## calcium magnesium disilicate (CaMgSi2O6) [C2/c, monoclinic], substitutional As impurity at the Si site (As_Si)
ML-HSE06 results
remark: further charges may be stable
trap depth Ec − Et (0/+): 2.9 eV